Estimated by a model fitted to DFT

Compound; Space group; Case; Functional; Remark; Result
4H-SiC; -; Fe_Si-V_Si complex; ML-HSE06; -; binding energy associated with Fe_Si(0) + v_Si(0) → Fe_Si–v_Si(0) 0.53 eV
alpha-Al2O3; R-3c; Sn on Al's site next to a vacancy of Al; ML-estimated HSE06; shallow levels aren't counted; location of ε(0/-1) above the valence band edge 1.39 eV
beta-Ga2O3; C2/m; Cu at a site normally held by Ga immediately neighbouring an interstitial Ga atom; estimated HSE06; -; energy lowering upon pairing, Cu_Ga(0) + Ga_i(+3) → Cu_Ga–Ga_i(+3) 1.01 eV
zinc-blende GaP; F-43m; single Cu interstitial next to Ni at an interstitial site; estimated HSE06; shallow levels aren't counted; +2/+1 thermodynamic level (from VBM) 0.12 eV
diamond-cubic Ge; -; Re substituting for Ge beside Al at a Ge site; ML-estimated HSE06; -; association energy for Al_Ge(-1) + Re_Ge(+1) → Al_Ge–Re_Ge(0) 0.56 eV
CuAu-type InGaAs2; -; complex of substitutional K on the Ga sublattice and P substituting for Ga, an ordered alloy; ML-HSE06; -; binding energy for K_Ga(-2) + P_Ga(+2) → K_Ga–P_Ga(0) 1.31 eV
2H-AlN; -; nearest-neighbor pair of O substituting for N and a B atom occupying an Al site; ML-predicted HSE06; -; binding energy for B_Al(0) + O_N(+1) → B_Al–O_N(+1) 0.73 eV
hexagonal La2O3; P-3m1; C_O-Cr_i pair; ML-HSE06; shallow levels aren't counted; location of ε(+5/+4) above the valence band edge 2.38 eV
wurtzite GaN; -; interstitial N atom directly beside a single Y atom replacing Ga; estimated HSE06; shallow levels aren't counted; transition level above valence band (0/-1) 2.41 eV
diamond; -; B on C's site next to Ca on C's site; ML-predicted HSE06; -; binding energy in the neutral charge state 3.38 eV
ZnS; F-43m; Ge on interstitial sites in the -2 charge state, zinc-blende; ML-estimated r2SCAN; -; migration barrier 0.96 eV
MgO; Fm-3m; Li interstitial paired with a single F atom replacing O at nearest-neighbour distance; ML-estimated HSE06; -; pair binding energy (F_O(+1) + Li_i(+1) → F_O–Li_i(+2)) -0.48 eV
monoclinic HfO2; -; Ru interstitial in the +4 charge state; ML-HSE06; -; hopping barrier for long-range diffusion 3.22 eV
rutile SnO2; P42/mnm; K_Sn-Si_Sn pair; ML-predicted HSE06; -; complex binding energy for total charge +1 1.52 eV
romarchite (SnO); -; vacancy left by a missing Sn atom in the first coordination shell of Ti occupying one Sn site; surrogate HSE06; shallow levels aren't counted; energy of the -1/-2 transition above the valence band top 0.16 eV
wurtzite ZnO; -; Fe on interstitial sites with charge +3; surrogate r2SCAN; -; rate-limiting migration barrier 0.86 eV
anatase TiO2; I41/amd; Cu_Ti-La_Ti pair; ML-HSE06; -; charge-conserving binding energy for Cu_Ti(-2) + La_Ti(-1) → Cu_Ti–La_Ti(-3) 0.15 eV
Hf0.5Zr0.5O2 in hafnia's polar orthorhombic form, with Hf and Zr in alternate (001) planes; -; F_O-Na_Zr pair; surrogate HSE06; -; pair binding energy at total charge +1 0.7 eV
zinc-blende GaAs; -; Te occupying one As site next to substitutional Si on the Ga site; estimated HSE06; -; neutral binding energy -0.25 eV
h-BN; P63/mmc; Cu interstitial and Al occupying one B site on neighbouring sites; ML-HSE06; -; neutral-state association energy 1.67 eV
monoclinic ZrO2; -; interstitial Be atom adjacent to substitutional Si on the Zr site; surrogate HSE06; -; binding energy when E_F lies at the conduction band's bottom 1.13 eV
bulk 2H-WS2; -; complex of Cl substituting for S and Mg on the W site; estimated HSE06; shallow levels aren't counted; transition level for -1/-2 relative to the VBM 0.61 eV
bixbyite In2O3; -; first-neighbour pair formed by S substituting for O and C on the O sublattice; ML-HSE06; -; association energy for C_O(+4) + S_O(0) → C_O–S_O(+4) 0.36 eV
Sc2O3; -; Zr_i with charge +2, bixbyite; ML-r2SCAN; -; migration energy 2.19 eV